Learned estimates of DFT results for known or invented materials (not first-principles results):

Calculations on TaSi2(10-10) (P6_422) on top of RbCaF3(100) (Pm-3m) with ML-r²SCAN+rVV10 (remark: this method failed a lab check) yield an ideal work of separation of 1.09 J m⁻².
With ML-r²SCAN+rVV10, we obtain for CuScO2(11-22) (P6_3/mmc) on top of SrCN2(01-12) (R-3m) (remark: this method failed a lab check) an ideal work of separation of 1.23 J m⁻².
With ML-r²SCAN+rVV10, we obtain for P42/mnm V8N(100) on I41/amd GdVO4(110) (remark: this method failed a lab check) an ideal work of separation of 2.61 J m⁻².
With ML-r²SCAN+rVV10, we obtain for P4/mbm KAlF4(001) on I-42m Cu2CdSiTe4(110) (remark: this method failed a lab check) an ideal work of separation of 0.12 J m⁻².
Calculations on NaBr(100) (Fm-3m) on top of Ga(111) (Cmce) with ML-r²SCAN+rVV10 (remark: this method failed a lab check) yield an ideal work of separation of 0.33 J m⁻².
With ML-r²SCAN+rVV10, we obtain for LaOCl(001) (P4/nmm) on top of Ag(100) (Fm-3m) (remark: this method failed a lab check) an ideal work of separation of 0.54 J m⁻².
Calculations on R-3m TlSbTe2(01-12) on I-42d CuAlS2(101) with ML-r²SCAN+rVV10 (remark: this method failed a lab check) yield an ideal work of separation of 0.48 J m⁻².
With ML-r²SCAN+rVV10, we obtain for ZrTe(10-10) (P-6m2) on top of KH(100) (Fm-3m) (remark: this method failed a lab check) an ideal work of separation of 0.22 J m⁻².
Calculations on P63/mmc Tc(10-11) on Pmc21 ScAlN2(010) [wurtzite (10-10)] with ML-r²SCAN+rVV10 (remark: this method failed a lab check) yield an ideal work of separation of 2.84 J m⁻².
Calculations on P63/mmc Ti2AlC(0001) on 4H SiC(11-20), fit 2 with ML-r²SCAN+rVV10 (remark: this method failed a lab check) yield an ideal work of separation of 4.68 J m⁻².
Calculations on Ti3SiC2(0001) (P6_3/mmc) on top of PbS(110) (Fm-3m) with ML-r²SCAN+rVV10 (remark: this method failed a lab check) yield an ideal work of separation of 3.16 J m⁻².
Calculations on Fm-3m Na2S(111) on F-43m InP(111)B with ML-r²SCAN+rVV10 (remark: this method failed a lab check) yield an ideal work of separation of 0.82 J m⁻².
Calculations on Co2B(101) (I4/mcm) on top of AlN(0001)A (P6_3mc) with ML-r²SCAN+rVV10 (remark: this method failed a lab check) yield an ideal work of separation of 3.51 J m⁻².
Calculations on Bi2SiO5(100) (Cmc2_1) on top of SnO2(100) (P4_2/mnm) with ML-r²SCAN+rVV10 (remark: this method failed a lab check) yield an ideal work of separation of 1.89 J m⁻².
Calculations on HfSiS(001) (P4/nmm) on top of Sr3SiO(100) (Pnma) with ML-r²SCAN+rVV10 (remark: this method failed a lab check) yield an ideal work of separation of 0.87 J m⁻².
With ML-r²SCAN+rVV10, we obtain for TiSi(001) (Pnma) on top of Sr3V2O8(0001) (R-3m), lattice match 2 (remark: this method failed a lab check) an ideal work of separation of 1.03 J m⁻².
Calculations on PtCoO2(01-12) (R-3m) on top of Pb2ZrTiO6(100) (I4mm) [perovskite (110)] with ML-r²SCAN+rVV10 (remark: this method failed a lab check) yield an ideal work of separation of 1.71 J m⁻².
With ML-r²SCAN+rVV10, we obtain for SrHg(100) (Pm-3m) on top of ScSi2(110) (Fd-3m) (remark: this method failed a lab check) an ideal work of separation of 1.67 J m⁻².
With ML-r²SCAN+rVV10, we obtain for CaI2(0001) (P-3m1) on top of HfTe2(0001) (P-3m1) (remark: this method failed a lab check) an ideal work of separation of 0.21 J m⁻².
Calculations on K2MgH4(001) (I4/mmm) on top of BaMg2Bi2(10-11) (P-3m1), lattice match 3 with ML-r²SCAN+rVV10 (remark: this method failed a lab check) yield an ideal work of separation of 0.43 J m⁻².
With ML-r²SCAN+rVV10, we obtain for MnPt(110) (P4/mmm) on top of SmSF(001) (P4/nmm) (remark: this method failed a lab check) an ideal work of separation of 1.56 J m⁻².
Calculations on InGaZnO4(11-20) (R3m) on top of Bi2Se3(0001) (R-3m) with ML-r²SCAN+rVV10 (remark: this method failed a lab check) yield an ideal work of separation of 0.41 J m⁻².
With ML-r²SCAN+rVV10, we obtain for MnPt(110) (P4/mmm) on top of LaGaO3(001) (Pnma), lattice match 2 (remark: this method failed a lab check) an ideal work of separation of 1.76 J m⁻².
Calculations on Na(110) (Im-3m) on top of NiSi(011) (Pnma), lattice match 3 with ML-r²SCAN+rVV10 (remark: this method failed a lab check) yield an ideal work of separation of 1.55 J m⁻².